# Values estimated by a neural network for materials that may not exist (not simulated directly)

compound	space group	system	theory	remark	result
SiO₂ with a HfNb overlayer	-	-	ML-DFT-r2SCAN	a learned potential made the glass; this method failed a lab check	effective metal work function 3.78 eV
Hf₄SrN₆	C2/m	V_N (q = 0), in the nitrogen-rich limit	ML-DFT-r2SCAN	-	E_form 3.48 eV
Rh₂₁Ge₂B₆	Fm3̄m	V_B (q = 0), in the boron-rich limit	ML-DFT-r2SCAN	-	E_form 1.77 eV
ThTe₅	P6/mmm	V_Th (q = 0), in the thorium-rich limit	ML-DFT-r2SCAN	-	E_form 5.60 eV
P-43m Cu3VS4(100) on Fm-3m KI(100)	-	-	ML-r²SCAN+rVV10	this method failed a lab check	ideal work of separation 0.60 J/m²
CaAl2O4	Pnma	-	ML-HSE06 with spin-orbit coupling where it matters, over all directions	-	conduction-band effective mass 0.82 m_e
TaCaK₅P₄	Cc	-	ML-DFT-HSE06	-	predicted energy gap 2.12 eV
BaCa₂As₂O₈	R3̄	-	ML-DFT-r2SCAN	-	clamped-ion dielectric permittivity ε(∞) 3.21
BeS (beryllium sulfide)	P6₃mc	(112̄0) surface	ML-r²SCAN+U	-	E_vac − E_VBM 6.81 eV
corundum-type Nb₂Mg₄O₉	-	Nb_Mg, in the growth regime where the defect forms most readily	ML-r²SCAN with HSE06 band edges	further charges may be stable	defect formation energy at mid-gap -1.23 eV
AgSbO₃/Y₀.₅Bi₀.₅ScO₃ heterojunction on PbSnO₃(001)	-	-	an ML model of a dielectric-dependent hybrid + SOC	this method failed a lab check	valence band step from Y₀.₅Bi₀.₅ScO₃ to AgSbO₃ -0.12 eV
InCd₂LiS₄	I4̄2m	(102) surface	ML-DFT-r2SCAN	-	E_vac − E_VBM 6.25 eV
SnBeAg₂Se₄	I4̄2m	Cr_Sn	ML-r²SCAN+rVV10 with HSE06 band edges	further charges may be stable	(0/−1) defect level above the top of the valence band 0.60 eV
MgLiKGeO₄	Pca2₁	-	ML-r²SCAN+rVV10	-	predicted energy gap 4.52 eV
Li5TaO5	C2/m	Cl on O's site	ML-DFT-HSE06	further charges may be stable	(+1/0) defect level above the top of the valence band 4.62 eV
InLuF₆	R3̄	-	ML-DFT-r2SCAN	without LO-TO splitting	highest-frequency Γ mode without LO–TO splitting 593 cm^-1
amorphous Sr37Ta34Al29 oxynitride with 50% N	-	-	ML-r²SCAN with HSE06's shift	a learned potential made the glass; this method failed a lab check	predicted Tauc bandgap E_g 3.54 eV
hexagonal NbB₂(101̄1)/trigonal Te(101̄0) interface	-	-	ML-r²SCAN+rVV10 with HSE06 band edges	this method failed a lab check	n-type Schottky barrier 0.26 eV
C₅H₅N₂NaO₄	P1̄	-	ML-r²SCAN and r²SCAN+rVV10	-	total (electronic + ionic) dielectric constant 4.66
Mg₂CuAsTe₂	I4̄m2	(100) surface, from the bulk band edges	ML-DFT-HSE06	-	E_vac − E_VBM 5.39 eV
ZrSi2-type HfGe₂(010)/foordite SnNb₂O₆(001) interface	-	-	ML-r²SCAN+rVV10 with HSE06 band edges	this method failed a lab check	n-type Schottky barrier 0.38 eV
MgAgCsF₄	Imma	-	ML-DFT-HSE06	-	predicted energy gap 4.46 eV
Zn₂SiO₄ (zinc silicate)	P2₁/c	-	ML-DFT-r2SCAN	-	m_h* 5.2 m_e
amorphous Hf58Ga42 oxide	-	-	ML-r²SCAN+rVV10	a learned potential made the glass	energy of formation -3.06 eV/atom
La2Ag7PdAu2	P4/mbm	-	ML-DFT-r2SCAN	-	shear modulus G 25.2 GPa
Zr2NbC	P63/mmc	(0001) surface	ML-DFT-PBEsol	-	γ_surf 1.77 J/m²
PdCdZrCaO₆	P1̄	V_O (q = 0), in the oxygen-rich limit	ML-r²SCAN+rVV10	-	E_form 2.51 eV
CoV₈	C2/m	(100) surface	ML-DFT-r2SCAN	-	γ_surf 2.74 J/m²
La3NdSc2Al2O2	P4/mbm	Al and Sc on each other's sites, charge: 0	ML-DFT-r2SCAN	-	site-exchange energy for two neighboring atoms 2.10 eV
La5Ge3N	I4/mcm	(312) surface	ML-r²SCAN+rVV10	-	γ_surf 1.04 J/m²
Sn₃TiCa₂Ba₆O₁₆	P3̄m1	-	ML-DFT-r2SCAN	without LO-TO splitting	highest-frequency Γ mode without LO–TO splitting 735 cm^-1
Zn₈MgCaBa₇	P1̄	-	ML-DFT-r2SCAN	-	bare plasma frequency ω_pl 2.18 eV